Estimates from a network trained on simulations for known or invented materials (not first-principles results).

Calculations on K4Cu6Mo5S20 [P-6] with ML-r2SCAN+rVV10 yield an elastic shear modulus of 9.1 GPa.
Calculations on a (101)-oriented surface of ordered Ta0.5Nb0.5Ag3O4 [P-1, #2] with ML-r2SCAN+rVV10 yield an IP of 5.61 eV.
Calculations on a (010)-oriented surface of Ca2S4SnSr [Pmm2, #25] with ML-r2SCAN yield a surface energy γ of 0.42 J/m2.
With ML-r2SCAN+rVV10, we obtain for PdPt2 [P-1, #2] an elastic shear modulus of 66 GPa.
Calculations on a dilute Cu solute in body-centered cubic Nb with ML-r2SCAN yield a heat of solution ΔH_sol from the pure element of 0.46 eV.
Calculations on a crystalline Ti3ScN4 gate on amorphous Al2O3 with ML-r2SCAN (remark: a learned potential made the glass) yield an unrelaxed Wad of 1.25 J/m2.
Calculations on Cr6LiMnNTe [C2/m, #12] with ML-r2SCAN yield an ωp of 1.66 eV.
With ML-r2SCAN+rVV10, we obtain for Hf0.8La0.2O1.45N0.3 glass (remark: a learned potential made the glass) a ΔEf of -3.39 eV/atom.
With ML-r2SCAN with HSE06's shift, we obtain for Te65Ge15As13Se7 glass (remark: a learned potential made the glass; this method failed a lab check) a predicted Tauc-plot optical bandgap of 0.69 eV.
With ML-r2SCAN, we obtain for the Rh impurity in HCP Co at T = 800 K a grain-boundary segregation free energy ΔG_seg of -0.18 eV.
Calculations on the (311) surface of PaP2B3O12 [Fddd] with ML-r2SCAN yield an IP of 7.64 eV.
With ML-r2SCAN with HSE06's shift, we obtain for Al0.72Si0.23B0.05O0.74N0.58 glass (remark: a learned potential made the glass; this method failed a lab check) a predicted Tauc-plot optical bandgap of 4.80 eV.